ML-r2SCAN+U shifted to the HSE06 gap gives Si4TeP6SeO24 (space group P4/mmm, tetragonal) a birefringence at a wavelength of 589 nm of 0.060.
ML-r2SCAN+U shifted to the HSE06 gap predicts that Zn2Mn12MgY6Ca3O32 (space group P-1, triclinic) has a birefringence at a wavelength of 589 nm of 0.45.
ML-r2SCAN shifted to the HSE06 gap gives Rh2Al2CaSrO8 (space group Pnma, orthorhombic) a birefringence at a wavelength of 589 nm of 0.092.
ML-r2SCAN+U shifted to the HSE06 gap predicts that V3TiNa3O8 (space group C2/m, monoclinic) has a birefringence at a wavelength of 589 nm of 0.50.
ML-r2SCAN shifted to the HSE06 gap gives AgAuCl4 (silver tetrachloroaurate) (space group I4/mcm, tetragonal) a birefringence at a wavelength of 589 nm of 0.76.
ML-r2SCAN+U shifted to the HSE06 gap gives MgGdVO4 (space group Imma) a birefringence at a wavelength of 589 nm of 0.110.
ML-r2SCAN+rVV10 shifted to the HSE06 gap predicts that SrCu2GeS4 (space group I-42m) has a birefringence at a wavelength of 589 nm of 0.223.
ML-r2SCAN+rVV10 shifted to the HSE06 gap predicts that Ra2Ba2AsSe3 (space group Pbam, orthorhombic) has a birefringence at a wavelength of 589 nm of 0.26.
ML-r2SCAN shifted to the HSE06 gap gives MgCdPO4F (space group C2/c, monoclinic) a birefringence at a wavelength of 589 nm of 0.0228.
ML-r2SCAN shifted to the HSE06 gap gives PrSeO5H (space group P21/c, monoclinic) a birefringence at a wavelength of 589 nm of 0.0250.
ML-r2SCAN+rVV10 shifted to the HSE06 gap predicts that ZnTl2GeSe4 (space group I-42m, tetragonal) has a birefringence at a wavelength of 589 nm of 0.30.
ML-r2SCAN shifted to the HSE06 gap predicts that leucophane (BeCaNaSi2O6F) has a birefringence at a wavelength of 589 nm of 0.0082.
ML-r2SCAN+U shifted to the HSE06 gap gives MnPbF4 (space group Cc, monoclinic) a birefringence at a wavelength of 589 nm of 0.0246.
ML-r2SCAN+rVV10 shifted to the HSE06 gap predicts that IrPTe3 (space group R-3) has a birefringence at a wavelength of 589 nm of 1.02.
ML-r2SCAN+rVV10 shifted to the HSE06 gap gives Fr4RhO4 (space group C2/m) a birefringence at a wavelength of 589 nm of 0.37.
ML-r2SCAN shifted to the HSE06 gap + SOC predicts that YbBr2 (ytterbium(II) bromide) (space group P-3m1, trigonal) has a birefringence at a wavelength of 589 nm of 0.124.
ML-r2SCAN+rVV10 shifted to the HSE06 gap predicts that ZnCa4Se5 (space group R3m, rhombohedral) has a birefringence at a wavelength of 589 nm of 0.033.
ML-r2SCAN+rVV10 shifted to the HSE06 gap predicts that LaIn3O4Br4 (space group Amm2) has a birefringence at a wavelength of 589 nm of 0.114.
ML-r2SCAN shifted to the HSE06 gap predicts that GaBi3O6 (space group P21/c, monoclinic) has a birefringence at a wavelength of 589 nm of 0.043.
ML-r2SCAN+rVV10 shifted to the HSE06 gap predicts that Mo8H16Cl4S2Se (space group I-4, tetragonal) has a birefringence at a wavelength of 589 nm of 0.098.
ML-r2SCAN+rVV10 shifted to the HSE06 gap gives Ag3Pb2PaSe6 (space group C2/m) a birefringence at a wavelength of 589 nm of 0.46.
ML-r2SCAN shifted to the HSE06 gap predicts that Ra2SrSnP2W2O16 (space group P-1, triclinic) has a birefringence at a wavelength of 589 nm of 0.057.
ML-r2SCAN shifted to the HSE06 gap predicts that PaMg2N3 (space group P-1, triclinic) has a birefringence at a wavelength of 589 nm of 0.198.